Machine-learning estimates for known or invented materials (not simulated directly)

Crystal  Space group  Theory  ε2 at 633 nm
In₈Ga₃Ge₄  P-4m2  ML-DFT-r2SCAN  29.0
Tl₂Ta₃Te₆  R32  ML-r2SCAN+rVV10  9.1